Estimates, from a fitted model

For each compound: ML-estimated Debye temperature [K]; ML-estimated thermal conductivity [W/mK]; ML-estimated atomic volume Ω [Å³]; ML-estimated formation enthalpy [eV/atom]
AlNiSn0.96Ga0.04, 370, 63, 17.3, -0.37
Sr2Cr0.88CuTe0.12O6 [No. 87], 380, 1.99, 12.4, -2.2
BaSr2As2, 200, 1.95, 35, -1.3
YbAu3.95Al8Si1.05 [No. 123], 290, 20.9, 17.5, -0.43
CoSb0.6Te0.004Y2.4, 240, 1.49, 25, -0.56
YbPdSn4, 200, 16.7, 24, -0.55
Sr2La0.56Sm0.44Cu3O6.85, 430, 4.25, 12.9, -2.1
SmPdSi, 270, 7.6, 19.8, -1.0
Zr2.65Ni2Sn0.35, 310, 10.0, 17.4, -0.55
MgScSb4, 240, 11.7, 26, -0.48
Re7Te3, 190, 8.3, 19.2, 0.11
Mg8Al4.31Si41.69 [No. 223], 530, 8.9, 18.6, -0.01
LaFeAsO0.84F0.16, 310, 2.80, 17.8, -2.0
Ag2Os2O7, 250, 2.17, 12.7, -0.78
LuInNi4, 300, 16.1, 14.2, -0.42
PrCd6Ge3N9, 360, 4.56, 14.4, -0.17
Nd13Sr2, 150, 7.9, 36, -0.02
Mg3Rh2Ge4, 330, 7.3, 17.1, -0.48
CsBr0.6I0.4, 140, 0.78, 43, -2.0
Fe0.93Ni0.07 [No. 225], 430, 56, 11.9, 0.01
Nb1.72Ru0.28 [P4/mmm], 330, 40.9, 17.3, -0.14
PrN0.02In0.98Ag2, 190, 19.1, 22, -0.42
Mo3F7 [Im-3m], 280, 3.17, 14.1, -2.3
O3NGa, 360, 2.72, 12.0, -1.0